Output of a DFT surrogate for known or invented materials (not simulated directly).

According to ML-r2SCAN+rVV10, TiZn₂ON₂(100) surface [Cmc2₁] has an ionization energy of 5.74 eV.
At the ML-r2SCAN+rVV10 level, rhenium triiodide [C2/m] shows a shear modulus of 7.6 GPa.
According to ML-r2SCAN+rVV10, a-S₃₈Se₄₈Y₁₄ (remark: a learned potential made the glass) has an energy of formation of -0.38 eV/atom.
According to ML-r2SCAN meta-GGA, SrZr on a ZrO₂ substrate, interfacial oxygen 2 nm⁻² (remark: a learned potential made the glass; this method failed a lab check) has an eWF of 3.51 eV.